* ZnLiCsSe2 [I-4m2], point defect K_Cs: ML-HSE06 (remark: further charges may be stable) transition level above valence band (0/-1) 3.07 eV
* SrBeGa2Ag2SnSe8 [C2/c], Sr on Sn's site: ML-HSE06 (remark: further charges may be stable) transition level above valence band (0/-1) 0.18 eV
* W3MoS8 [P-6m2], Mo vacancy: ML-HSE06 (remark: further charges may be stable) transition level above valence band (0/-1) 0.42 eV
* BiB3O6 [P21/c], point defect P_O: ML-HSE06 (remark: further charges may be stable) transition level above valence band (0/-1) 2.89 eV
* BaHfF6 [Cmme], Ce on Hf's site: ML-r2SCAN with HSE06 band edges (remark: further charges may be stable) transition level above valence band (0/-1) 5.91 eV
* ScSbTe3 [Pnma], point defect N_Te: ML-r2SCAN+rVV10 with HSE06 band edges (remark: further charges may be stable) transition level above valence band (0/-1) 0.02 eV
* HfGaF7 [P-1], point defect Al_Hf: ML-r2SCAN with HSE06 band edges (remark: further charges may be stable) transition level above valence band (0/-1) 3.04 eV
* SnBe2GeAs4 [I-4], point defect C_As: ML-r2SCAN with HSE06 band edges (remark: further charges may be stable) transition level above valence band (0/-1) 0.02 eV
* Al7YN8 [Cm, no. 8], Mn on the Y site: ML-HSE06 (remark: further charges may be stable) transition level above valence band (0/-1) 2.20 eV
* Li3BS3 [Pnma], point defect P_S: ML-HSE06 (remark: further charges may be stable) transition level above valence band (0/-1) 2.10 eV
* CdCu2SiTe2S2 [Fmm2], point defect Ga_Si: ML-r2SCAN with HSE06 band edges (remark: further charges may be stable) transition level above valence band (0/-1) 0.04 eV
* ordered Al0.8In1.2O3 [R3], point defect In_i: ML-DD-RSH-CAM (remark: further charges may be stable) transition level above valence band (0/-1) 5.34 eV